Formula, Functional, Remark, Threshold shift [V]
amorphous SiO2/HfO2 interface modified by an oxide layer of 75 at.% Al and 25 at.% V on a cation basis, ML-r2SCAN, a learned potential made the glass; this method failed a lab check; the HfO2 is largely crystalline, 0.123
amorphous SiO2/HfO2 interface modified by an oxide layer of 75 at.% Ra and 25 at.% U on a cation basis, ML-r2SCAN, a learned potential made the glass; this method failed a lab check; the HfO2 is largely crystalline, -0.772
amorphous SiO2/HfO2 interface modified by an oxide layer of 50 at.% Po and 50 at.% V on a cation basis, ML-r2SCAN, a learned potential made the glass; this method failed a lab check; the HfO2 is largely crystalline, -0.791
amorphous SiO2–HfO2 dielectric stack whose B–Tl–O interlayer contains 10.9×10¹⁴ cations per square centimetre (50% B and 50% Tl), ML-r2SCAN, a learned potential made the glass; this method failed a lab check; the HfO2 is largely crystalline, -0.925
amorphous SiO2/HfO2 interface modified by an oxide layer of 75 at.% W and 25 at.% Pr on a cation basis, ML-r2SCAN, a learned potential made the glass; this method failed a lab check; the HfO2 is largely crystalline, -0.310
amorphous SiO2/HfO2 interface modified by an oxide layer of 75 at.% Ti and 25 at.% La on a cation basis, ML-r2SCAN, a learned potential made the glass; this method failed a lab check; the HfO2 is largely crystalline, -0.219
amorphous SiO2/HfO2 interface modified by an oxide layer of 75 at.% La and 25 at.% Ta on a cation basis, ML-r2SCAN, a learned potential made the glass; this method failed a lab check; the HfO2 is largely crystalline, -0.501
amorphous SiO2/HfO2 interface modified by an oxide layer of 50 at.% Ag and 50 at.% Tc on a cation basis, ML-r2SCAN, a learned potential made the glass; this method failed a lab check; the HfO2 is largely crystalline, -0.639
amorphous SiO2/HfO2 interface modified by an oxide layer of 75 at.% Th and 25 at.% Yb on a cation basis, ML-r2SCAN, a learned potential made the glass; this method failed a lab check; the HfO2 is largely crystalline, -0.347
amorphous SiO2/HfO2 with an oxide layer of 75% Sr and 25% Ho, ML-r2SCAN, a learned potential made the glass; this method failed a lab check; the HfO2 is largely crystalline, -0.992
amorphous SiO2/HfO2 with an oxide layer of 75% Pb and 25% Sr, ML-r2SCAN, a learned potential made the glass; this method failed a lab check; the HfO2 is largely crystalline, -1.012
amorphous SiO2/HfO2 interface modified by an oxide layer of 75 at.% Gd and 25 at.% Zr on a cation basis, ML-r2SCAN, a learned potential made the glass; this method failed a lab check; the HfO2 is largely crystalline, -0.352
amorphous SiO2/HfO2 with an oxide layer of 50% Na and 50% W, ML-r2SCAN, a learned potential made the glass; this method failed a lab check; the HfO2 is largely crystalline, -1.008
amorphous SiO2/HfO2 interface modified by an oxide layer of 75 at.% Ac and 25 at.% Zr on a cation basis, ML-r2SCAN, a learned potential made the glass; this method failed a lab check; the HfO2 is largely crystalline, -0.507
amorphous SiO2/HfO2 with an oxide layer of 75% Rb and 25% Na, ML-r2SCAN, a learned potential made the glass; this method failed a lab check; the HfO2 is largely crystalline, -2.124
amorphous SiO2–HfO2 dielectric stack whose Sn–Ce–O interlayer contains 10.9×10¹⁴ cations per square centimetre (50% Sn and 50% Ce), ML-r2SCAN, a learned potential made the glass; this method failed a lab check; the HfO2 is largely crystalline, -0.309